Estimates from a network trained on simulations for known or invented materials (not simulated directly):

crystal, space group, system, functional, remark, result
"cubic Xe (100) on top of cubic BaSnO₃ (110), lattice match 2", -, -, ML-r2SCAN+rVV10, this method failed a lab check, work of separation 0.22 J/m2
Ba9Ca6Ga20Cu5, P-6m2, -, ML-r2SCAN, -, plasma frequency ωp 2.14 eV
Sr3SiGe3Au4, Cm, -, ML-r2SCAN, -, plasma frequency ωp 3.41 eV
film of W (110) on WO₃ (010), -, -, ML-r2SCAN+rVV10 with HSE06 band edges, -, electron barrier height -0.15 eV
Sr-La-Ag compound SrLaAg₃, "Cmcm, no. 63", (011) face, ML-r2SCAN, -, work function φ 2.98 eV
"AgNbO₃/KₓNa₁₋ₓNbO₃ (x = 0.5) heterojunction, pseudomorphic on SrHfO₃(001)", -, -, an ML model of a dielectric-dependent hybrid+SOC, this method failed a lab check, CBO (second layer relative to the first layer) 0.06 eV
tetragonal ZnSnSb₂ (110) grown on tetragonal La₂O₂Te (103), -, -, ML-r2SCAN+rVV10 with HSE06 band edges, -, VBO (film relative to the substrate) 0.93 eV
Mg₇CrCu₁₄Ag₇Ru₂, "R-3, no. 148", (0001) face, ML-r2SCAN, -, work function φ 4.21 eV
cesium indium aluminum selenide (Cs₂InAlSe₄), "C2, no. 5", -, ML-r2SCAN+rVV10, -, electron band mass 0.37 m_e
TiP₂Te₆, "P4₂/m, no. 84", -, ML-r2SCAN, -, electron band mass 0.93 m_e
ScMnC2, P63/mmc, -, ML-r2SCAN, -, estimated VBM–CBM gap 0.00 eV
FePd4Cu4, I4/mmm, -, ML-r2SCAN, -, plasma frequency ωp 5.48 eV
Eu(SeO₄)(OH), "P2₁/c, no. 14", -, ML-HSE06, -, high-frequency dielectric constant ε∞ 3.19
La4MgAg, P4/mmm, (111) surface, ML-r2SCAN, -, work function φ 3.03 eV
Nb3Au, P3m1, (01-11) surface, ML-r2SCAN, -, work function φ 3.99 eV
Fm-3m Au(100) on F-43m NbRuSb(100), -, -, ML-r2SCAN+rVV10 with HSE06 band edges, this method failed a lab check, electron barrier height 0.31 eV